Values estimated by a neural network for materials that may not exist (not first-principles results)

## SrHfSi3O9 (space group P-6c2, No. 188)
ML-hybrid DFT (HSE06) results
electronic permittivity: 2.67

## Mg<sub>2</sub>Be<sub>2</sub>H (space group P6<sub>3</sub>/mmc, no. 194)
ML-DFT (r2SCAN) results
estimated band gap: 0.00 eV

## MgAg<sub>2</sub>Zn (space group I-4m2, no. 119)
ML-DFT (r2SCAN) results
plasma frequency: 8.34 eV

## Ga<sub>2</sub>Al<sub>2</sub>As<sub>2</sub>O<sub>9</sub> (space group Pbam, no. 55), magnesium on the aluminum site, in the growth regime where the defect forms most readily
ML-r²SCAN with HSE06 band edges results
remark: further charges may be stable
formation energy with Fermi level in mid gap: 0.42 eV

## GaSb<sub>0.875</sub>As<sub>0.125</sub>/Al<sub>0.375</sub>Ga<sub>0.625</sub>As<sub>0.375</sub>Sb<sub>0.625</sub> heterojunction on CdS(001)
ML-HSE06 with spin–orbit coupling results
remark: this method failed a lab check
hole barrier from the first layer into the second: 0.39 eV

## Ta4Mn3Co (space group Pmmm)
ML-DFT (r2SCAN) results
plasma frequency: 3.85 eV

## Ga<sub>2</sub>MgO<sub>2</sub> (space group C2/c, no. 15)
ML-r²SCAN+U results
shear modulus: 40.6 GPa

## Ta<sub>2</sub>Si(112)/MgCl<sub>2</sub>(0001) contact
ML-r²SCAN+rVV10 with HSE06 band edges results
remark: this method failed a lab check
electron barrier: 1.10 eV

## Sc<sub>9</sub>Nb<sub>2</sub>Sb<sub>3</sub>S<sub>10</sub> (space group Cm, no. 8)
ML-r²SCAN+rVV10 results
bulk modulus: 85 GPa

## Y<sub>2</sub>Pd<sub>2</sub>Au (space group Immm, no. 71)
ML-DFT (r2SCAN) results
energy of formation: -0.92 eV/atom

## C<sub>16</sub>H<sub>19</sub>ClFN (space group P-1, no. 2)
ML-r²SCAN+rVV10 results
hole mass: 10.9 m_e

## LiReBiRh<sub>2</sub>O<sub>9</sub> (space group I-4, no. 82)
ML-DFT (r2SCAN) results
shear modulus: 68 GPa